- amorphous Si72La18Sc10 oxynitride with 34% N: ML-HSE06 (remark: a learned potential made the glass) predicted E_g (with band tails) 4.38 eV
- amorphous (Al2O3)0.95(Nb2O5)0.05: ML-r²SCAN+rVV10 (remark: a learned potential made the glass) elastic modulus 162 GPa
- amorphous Ta0.9Si0.1O2.45 on monolayer MoTe2: ML-r²SCAN with hybrid band edges (remark: a learned potential made the glass; this method failed a lab check) electron injection barrier 0.46 eV
- Y3RhZn2 in No. 62: ML-r2SCAN predicted VBM–CBM gap 0.00 eV
- Cd3BeTe4 in No. 215, Te-site N: ML-HSE06 (remark: further charges may be stable) (0/-) defect level above the top of the valence band 0.11 eV
- cobalt(0001)/dimolybdenum nitride (001) stack: ML-r²SCAN+rVV10 (remark: this method failed a lab check) interfacial work of separation 3.66 J/m²
- Zr3Mg2C4 in P63/mmc, (0001) surface: ML-PBEsol surface energy per unit area 0.98 J/m²
- MgHf(BO3)2 in No. 148: ML-HSE06 clamped-ion dielectric permittivity ε(∞) 3.16
- amorphous (Ta2O5)0.398(TiO2)0.496(Nb2O5)0.105: ML-r2SCAN (remark: a learned potential made the glass) static k value 22.6
- amorphous Ge24As9Te67 (at.%): ML-r²SCAN+rVV10 (remark: a learned potential made the glass) elastic modulus 20.3 GPa
- dimolybdenum nitride (001) (I41/amd) grown on CaMgC2O6(10-14) (R-3): ML-r²SCAN+rVV10 (remark: this method failed a lab check) interfacial work of separation 0.88 J/m²
- CaTiV2O8 in I-4m2, Ti vacancy: ML-r²SCAN with HSE06 band edges (remark: further charges may be stable) (+/0) defect level above the top of the valence band 1.16 eV
- amorphous As11Te24S65 (at.%): ML-r²SCAN with HSE06's shift (remark: a learned potential made the glass; this method failed a lab check) predicted optical band gap E_g from the Tauc plot 1.19 eV
- FrAg3S2 in No. 164, S-site N: an ML model of the study of a defect (r²SCAN+rVV10, against HSE06's band edges, with one trapped carrier's self-interaction removed) (remark: further charges may be stable) ΔH_f of the defect at E_F = E_VBM + E_g/2 in its most favorable growth limit 4.01 eV
- Cu3Au(111)/yttrium fluoride (111) stack: ML-r²SCAN+rVV10 with HSE06 band edges Φ_Bn 4.40 eV
- CsPH2 in Imm2: ML-r²SCAN+rVV10 E_form -0.36 eV atom⁻¹
- CaTi2SnO6 in Amm2: ML-r2SCAN E_form -2.97 eV atom⁻¹
- Ta12Nb8Os10C2N3 in No. 227: ML-r²SCAN, quasi-harmonic to first order r2SCAN-calculated average linear thermal expansivity at T = 300 K 5.5 ppm/°C
- crystalline OsRu/a-ZrO2, with 2 interfacial O atoms per nm²: ML-r2SCAN (remark: a learned potential made the glass) unrelaxed work of separation 1.87 J/m²
- lithium telluride (110) (Fm-3m)/InGaO3(10-10) (P63/mmc): ML-r²SCAN+rVV10 with HSE06 band edges valence-band edge of Li2Te above that of InGaO3 2.40 eV
- Ni with Hg in solid solution (600 K): ML-r2SCAN grain boundary segregation free energy -0.80 eV
- K4Ni13 in R-3m: ML-r²SCAN+rVV10 bulk elastic modulus 52 GPa
- Ba0.5Ca0.5Zr0.75Sn0.25O3–barium titanate heterointerface on KTaO3(001): an ML model of a dielectric-dependent hybrid with spin–orbit coupling (remark: this method failed a lab check) valence-band edge of Ba0.5Ca0.5Zr0.75Sn0.25O3 above that of BaTiO3 -0.87 eV
- amorphous (PbO)0.788(La2O3)0.212: ML-r2SCAN (remark: a learned potential made the glass) static k value 19.7
- Mn7FeRu6W4 in No. 8: ML-r2SCAN modulus of rigidity 100 GPa
- Sr0.5Pb0.5Zr0.75Hf0.25O3–strontium stannate heterointerface on BaSnO3(001): an ML model of a dielectric-dependent hybrid with spin–orbit coupling (remark: this method failed a lab check) conduction-band edge of SrSnO3 above that of Sr0.5Pb0.5Zr0.75Hf0.25O3 -1.69 eV
- amorphous (SiO2)0.73(MgO)0.27: ML-r2SCAN (remark: a learned potential made the glass) predicted E_g (with band tails) 4.43 eV
- Ti4Ni3Pd in No. 166, (11-23)-oriented surface: ML-r2SCAN surface energy per unit area 1.94 J/m²
- MgCo2Cu2 in C2/m: ML-r2SCAN free-carrier plasma frequency 5.82 eV
- Sr3SiO(010) (Pnma) grown on TaOAs(100) (P21/c): ML-r²SCAN+rVV10 (remark: this method failed a lab check) interfacial work of separation 1.55 J/m²
- gallium(010)/lanthanum aluminate (10−14) stack: ML-r²SCAN+rVV10 (remark: this method failed a lab check) interfacial work of separation 1.03 J/m²
- silver(111) (Fm-3m) grown on Ba2BiSbO6(01-12) (R-3): ML-r²SCAN+rVV10 (remark: this method failed a lab check) interfacial work of separation 0.61 J/m²